formula & space group & theory & lowest plasmon [eV] \\
\hline
Pd$_2$Ag$_3$V$_6$Sc$_{12}$La$_4$ & Im$\bar{3}$m, cubic & ML-r²SCAN & 11 \\
CrBi$_2$O$_2$ & I4/mmm, tetragonal & ML-r²SCAN & 9 \\
Au$_4$RhMg$_2$ & P4/mmm, tetragonal & ML-r²SCAN & 12 \\
SrMg9Al2Zn2Ga15 & Amm2 & ML-r²SCAN & 13 \\
GaIr$_2$CaSi & P4/nmm, tetragonal & ML-r²SCAN & 17 \\
Ga$_3$Ba$_3$Ge$_2$ & Cmcm, orthorhombic & ML-r²SCAN & 11 \\
Al$_8$PtZr$_2$ & P4/mmm, tetragonal & ML-r²SCAN & 17 \\
Ga$_3$Zn$_6$Sr$_2$ & P$\bar{6}$2m, hexagonal & ML-r²SCAN & 12 \\
OsThGe$_3$ & I4mm, tetragonal & ML-r²SCAN & 17 \\
PdBaAs & P4/nmm, tetragonal & ML-r²SCAN+rVV10 & 10 \\
Zr3VPd7 & Cmcm & ML-r²SCAN & 11 \\
Ba$_4$NTe$_2$ & I4/mmm, tetragonal & ML-r²SCAN+rVV10 & 1 \\
SnIr$_2$Zr$_2$ & P4/mbm, tetragonal & ML-r²SCAN & 15 \\
Ru4Pt2Sn2B & I4/mmm & ML-r²SCAN & 19 \\
Ru$_5$V$_2$Si & Pbam, orthorhombic & ML-r²SCAN & 19 \\
RhBaBN & P4/nmm, tetragonal & ML-r²SCAN & 10 \\
Ti2TaGaC2 & P63/mmc & ML-r²SCAN & 19 \\
Al$_6$AuSi$_2$ & P$\bar{6}$2m, hexagonal & ML-r²SCAN & 17 \\
Zr$_{20}$Si$_2$Ge$_6$Te$_3$Se & Imm2, orthorhombic & ML-r²SCAN & 18 \\
CoIn$_2$W & P4/mmm, tetragonal & ML-r²SCAN & 14 \\
Y$_5$CaSe$_6$ & C2/m, monoclinic & ML-r²SCAN+rVV10 & 2 \\
IrPd$_2$Co & P4mm, tetragonal & ML-r²SCAN & 17 \\
Zr$_2$HfN$_3$ & Immm, orthorhombic & ML-r²SCAN & 3 \\
Ga$_4$Pt$_3$NiSr$_2$ & P$\bar{4}$m2, tetragonal & ML-r²SCAN & 13 \\
NbSc$_5$N$_6$ & C2/m, monoclinic & ML-r²SCAN & 2 \\
Au$_6$Rh$_3$Ru$_3$Nb$_{18}$Pu$_2$ & P4mm, tetragonal & ML-r²SCAN & 13 \\
Ga$_2$MnLa & Cmcm, orthorhombic & ML-r²SCAN & 13 \\
MgAg6Sn2 & P42/mnm & ML-r²SCAN & 10 \\
In$_3$Cu$_2$Sr$_2$ & Cmcm, orthorhombic & ML-r²SCAN & 11 \\
AlNbTi$_2$ & P4/mmm, tetragonal & ML-r²SCAN & 18 \\
Ga$_2$Mo$_3$TiC$_2$ & P3m1, trigonal & ML-r²SCAN & 20 \\
Rh$_3$LaGe$_2$ & P6$_3$/mmc, hexagonal & ML-r²SCAN & 15 \\